tungsten (110) [Pm-3n] deposited on ScNiSb (100) [F-43m] by ML-r²SCAN+rVV10 with HSE06 band edges (remark: this method failed a lab check) → p-type Schottky barrier height 0.08 eV
V15Mn (space group Pm-3m) by ML-DFT (r2SCAN) → optical reflectivity R at 650 nm 54.8 %
BaCu2O2 (space group #141) by ML-r²SCAN shifted to the HSE06 gap → refractive index at 589 nm 2.36
CuTi16V7O40 (space group #2) by ML-r²SCAN+U → Young's modulus 199 GPa
MgNb4SiO10 (space group #56) by ML-DFT (r2SCAN) → electron polaron binding energy 148 meV
ScCd3 (space group #139) by ML-DFT (r2SCAN) → ratio of absorption cross-section to particle volume for a small sphere suspended in water at wavelengths of 400 to 700 nm 17.5 μm²/μm³
SrPd4AlSn2 (space group #166) by ML-DFT (r2SCAN) → perceptual lightness L* 81.5
Li2AsPSe2O12 (space group R3) by ML-hybrid DFT (HSE06) → predicted minimum direct band gap with spin-orbit coupling 3.99 eV